# Neural-network predictions for known or invented materials

Calculations on RuRh2PtAl4 [No. 123] with ML-r2SCAN yield a Poisson ratio of 0.285.